Rough figures, taken from calculations and perturbed at random.

Q: What is the approximate HSE06 + SOC conduction band step from Al0.8125Ga0.1875As to AlAs for Al0.8125Ga0.1875As/AlAs on GaAs(001)? A: -0.10 eV.
In the approximate HSE06 + SOC description of In0.375Al0.25Ga0.375As/GaAs0.3125Sb0.6875 on InP(001), the conduction band step from In0.375Al0.25Ga0.375As to GaAs0.3125Sb0.6875 is about 0.7 eV.
The conduction band step from InAs to In0.5625Al0.4375As0.6875Sb0.3125 for the junction between InAs and In0.5625Al0.4375As0.6875Sb0.3125 on a (001) InAs substrate, according to approximate HSE06 + SOC, is about 0.4 eV.
Note on the junction between ZnS0.5625Se0.0625Te0.375 and Zn0.5Mg0.5S0.4375Se0.5625 on a (001) GaAs substrate: conduction band step from ZnS0.5625Se0.0625Te0.375 to Zn0.5Mg0.5S0.4375Se0.5625 with approximate HSE06 + SOC is about -0.09 eV.
Using approximate HSE06 + SOC, we find that the conduction band step from Si0.78125Ge0.21875 to Si0.46875Ge0.53125 for the junction between Ge0.21875Si0.78125 and Ge0.53125Si0.46875 on a (110) Si substrate is about 0.22 eV.
According to approximate dielectric-dependent hybrid + SOC, the conduction band step from β-Al0.75Ga1.25O3 to β-Al0.75In0.25GaO3 for β-Al0.75Ga1.25O3/β-Al0.75In0.25GaO3 on β-Ga2O3(010) equals -0.1 eV.
The predicted conduction band step from GaAs0.0625Sb0.9375 to AlSb for GaAs0.0625Sb0.9375/AlSb on InP0.5625Sb0.4375(001), using approximate HSE06 + SOC, is 0.69 eV.
In approximate HSE06 + SOC, the conduction band step from InAs0.125P0.875 to In0.5625Ga0.4375As associated with the junction between InP0.875As0.125 and Ga0.4375In0.5625As on a (110) InP substrate is about -0.19 eV.
Approximate HSE06 + SOC conduction band step from In0.125Al0.875As to GaAs for the junction between Al0.875In0.125As and GaAs on a (001) GaAs substrate: -0.03 eV.
Density functional theory with approximate dielectric-dependent hybrid + SOC puts the conduction band step from CaZrO3 to PbHf0.75Ge0.25O3 for the junction between CaZrO3 and PbGe0.25Hf0.75O3 on a (001) BiScO3 substrate (remark: this method failed a lab check: barrier for electrons) at about -1.58 eV.
The conduction band step from β-Ga2O3 to β-Al1.5In0.5O3 obtained with approximate dielectric-dependent hybrid + SOC for the junction between β-Ga2O3 and β-In0.5Al1.5O3 on a (010) β-Al0.75In0.25GaO3 substrate is 1.05 eV.
The short answer is that the approximate HSE06 + SOC conduction band step from Si0.6875Ge0.3125 to Si0.875Ge0.0625Sn0.0625 for the junction between Ge0.3125Si0.6875 and Si0.875Ge0.0625Sn0.0625 on a (001) Si0.90625Ge0.09375 substrate is about -0.3 eV.
If approximate dielectric-dependent hybrid + SOC is used for β-Ga2O3/β-Al0.25In0.5Ga1.25O3 on β-Al0.25In0.25Ga1.5O3(010), the resulting conduction band step from β-Ga2O3 to β-Al0.25In0.5Ga1.25O3 is about -0.10 eV.
In the approximate HSE06 + SOC description of the junction between CdTe and Mg0.1875Cd0.8125Te on a (001) Hg0.125Cd0.875Te substrate, the conduction band step from CdTe to Cd0.8125Mg0.1875Te is -0.05 eV.
Property: conduction band step from Cd0.3125Mg0.6875Te to In0.875Ga0.125Sb; system: Cd0.3125Mg0.6875Te/In0.875Ga0.125Sb on Cd0.3125Mg0.6875Te(110) (remark: a layer has next to no gap; this method failed a lab check: barrier for electrons); approximate HSE06 + SOC value: about -1.08 eV.
For the junction between In0.375Al0.375Ga0.25As and GaSb0.6875As0.3125 on a (110) InP substrate, approximate HSE06 + SOC gives the conduction band step from In0.375Al0.375Ga0.25As to GaAs0.3125Sb0.6875 as about 0.26 eV.
